Estimates, from a fitted model

# ML-estimated thermal conductivity k [W/m·K]; ML-estimated compression modulus [GPa]; ML-estimated volume per atom [Å³/atom]
ZnYTe = 12.8 55 25.2
Sb₁.₈₆Cr₀.₁₄Te₃ = 0.99 35.4 31.3
SmAg2Rh = 37.0 103 19.08
CoLaSb = 1.76 75 23.3
P-6 LiCeF4 = 2.58 77 12.82
Mg2Si0.14Ge0.86 = 4.04 54 21.6
Ba₂O = 5.4 15.9 41.3
WCaO₂ = 7.6 150 12.83